Surrogate-model predictions

Compound & Functional & Remark & Work of separation W$_{sep}$ [J m-2] \\
\hline
rhombohedral KPrO$_{2}$(10$\bar{1}$4)/orthorhombic GdAlO$_{3}$(100) & surrogate r2SCAN+rVV10 & - & 1.03 \\
orthorhombic HfSi(001)/orthorhombic Ag$_{3}$PSe$_{4}$(110) & surrogate r2SCAN+rVV10 & this method failed a lab check: work of separation & 1.5 \\
P63/mmc Co(0001) on P4/nmm PaAs2(001) & surrogate r2SCAN+rVV10 & - & 2.78 \\
cubic ZrRu(110)/cubic LaMg$_{2}$(110) & surrogate r2SCAN+rVV10 & - & 2.6 \\